Machine-learning estimates, not calculations

When P-3m1 NiTe2(0001) on Pm-3n Nb3Sn(111) is calculated with ML-predicted r2SCAN+rVV10, the work of separation W$_{sep}$ is 2.41 J/m2. When VIr$_3$(100) on V$_2$B$_3$(010) is calculated with ML-predicted r2SCAN+rVV10, the work of separation W$_{sep}$ is 5.61 J/m2. When FeNi$_3$(100) on strontium dialuminate (110) is calculated with ML-predicted r2SCAN+rVV10 (remark: this method failed a lab check: work of separation), the work of separation W$_{sep}$ is 1.6 J/m2. We ran ML-predicted r2SCAN+rVV10 on MgPd(100) on platinum(110) and found that its work of separation W$_{sep}$ is 4.09 J/m2. When β-W(111) on hafnium disilicide (010) is calculated with ML-predicted r2SCAN+rVV10, the work of separation W$_{sep}$ is 4.91 J/m2. We ran ML-predicted r2SCAN+rVV10 on SrNbO$_3$(100) on rubidium calcium fluoride (110) (remark: this method failed a lab check: work of separation) and found that its work of separation W$_{sep}$ is 0.86 J/m2. We ran ML-predicted r2SCAN+rVV10 on Cmcm SrSn(001) on Cmce KO(111) (remark: this method failed a lab check: work of separation) and found that its work of separation W$_{sep}$ is 0.34 J/m2. When Fm-3m Al(100) on I-42m NiSi3P4(100) is calculated with ML-predicted r2SCAN+rVV10 (remark: this method failed a lab check: work of separation), the work of separation W$_{sep}$ is 1.8 J/m2. We ran ML-predicted r2SCAN+rVV10 on zirconium monosulfide (001) on molybdenum(110) and found that its work of separation W$_{sep}$ is 2.55 J/m2. We ran ML-predicted r2SCAN+rVV10 on NbPd$_3$(001) on lanthanum tantalate (100) (remark: this method failed a lab check: work of separation) and found that its work of separation W$_{sep}$ is 1.79 J/m2. When iridium(100) on rhodium silicide (111) is calculated with ML-predicted r2SCAN+rVV10, the work of separation W$_{sep}$ is 4.69 J/m2. We ran ML-predicted r2SCAN+rVV10 on SmRh(110) on cuprous oxide (110) (remark: this method failed a lab check: work of separation) and found that its work of separation W$_{sep}$ is 2.82 J/m2. When tantalum hemicarbide (01-11) on SrNiF$_6$(11-20) is calculated with ML-predicted r2SCAN+rVV10 (remark: this method failed a lab check: work of separation), the work of separation W$_{sep}$ is 4.55 J/m2. We ran ML-predicted r2SCAN+rVV10 on HgIn(11-20) on iron(II,III) oxide (100) and found that its work of separation W$_{sep}$ is 1.06 J/m2. We ran ML-predicted r2SCAN+rVV10 on Fd-3m Y2Ti2O7(110) on Fm-3m Li2Se(110) and found that its work of separation W$_{sep}$ is 0.68 J/m2. When Pm-3n W(110) on P-62m TaN(10-10) is calculated with ML-predicted r2SCAN+rVV10, the work of separation W$_{sep}$ is 4.91 J/m2. When tantalum diboride (10-11) on TbZn(110) is calculated with ML-predicted r2SCAN+rVV10, the work of separation W$_{sep}$ is 2.89 J/m2. We ran ML-predicted r2SCAN+rVV10 on P4/nmm SrTiN2(001) on I-42m Cu2WS4(001) and found that its work of separation W$_{sep}$ is 0.66 J/m2. We ran ML-predicted r2SCAN+rVV10 on xenon(100) on iron trigallide (001) and found that its work of separation W$_{sep}$ is 0.25 J/m2. We ran ML-predicted r2SCAN+rVV10 on nickel carbide (10-14) on titanium(10-11) and found that its work of separation W$_{sep}$ is 5.6 J/m2. We ran ML-predicted r2SCAN+rVV10 on zinc gallate (110) on calcium sulfide (100) and found that its work of separation W$_{sep}$ is 1.02 J/m2. When β-W(110) on niobium tetratelluride (100) is calculated with ML-predicted r2SCAN+rVV10, the work of separation W$_{sep}$ is 2.32 J/m2. When yttrium phosphide (100) on ditantalum silicide (101) is calculated with ML-predicted r2SCAN+rVV10, the work of separation W$_{sep}$ is 2.31 J/m2. We ran ML-predicted r2SCAN+rVV10 on RbLaO$_2$(0001) on potassium oxide (110) and found that its work of separation W$_{sep}$ is 0.32 J/m2. When chromium tetraboride (100) on Nb$_3$B$_2$(111) is calculated with ML-predicted r2SCAN+rVV10, the work of separation W$_{sep}$ is 5.19 J/m2. When cadmium(10-11) on boron phosphide (110) is calculated with ML-predicted r2SCAN+rVV10 (remark: this method failed a lab check: work of separation), the work of separation W$_{sep}$ is 1.31 J/m2. When potassium bromate (11-20) on tetragonal hafnium oxide (101) is calculated with ML-predicted r2SCAN+rVV10, the work of separation W$_{sep}$ is 0.59 J/m2. We ran ML-predicted r2SCAN+rVV10 on CuPN$_2$(101) on lead chloride (100) and found that its work of separation W$_{sep}$ is 0.93 J/m2. When ruthenium dioxide (100) on niobium diarsenide (001) is calculated with ML-predicted r2SCAN+rVV10, the work of separation W$_{sep}$ is 3.19 J/m2. We ran ML-predicted r2SCAN+rVV10 on Pm-3n Nb3Au(100) on Pm-3m NdHg(100) and found that its work of separation W$_{sep}$ is 3.17 J/m2. We ran ML-predicted r2SCAN+rVV10 on the thallium(0001)/tungsten disilicide (101) interface (remark: this method has passed no lab check, and failed one on pairs that react) and found that its work of separation W$_{sep}$ is 1.45 J/m2. We ran ML-predicted r2SCAN+rVV10 on I-4 Ti3Ge(101) on Cmc21 Si2N2O(100) (remark: this method failed a lab check: work of separation) and found that its work of separation W$_{sep}$ is 3.8 J/m2.